# Output of a DFT surrogate for known or invented materials (not simulated directly)

| Crystal | Functional | Interface dipole barrier [eV] |
|---|---|---|
| orthorhombic Sr₃P₄(110) deposited on cubic RbH(100) | ML-r2SCAN+rVV10 | 1.49 |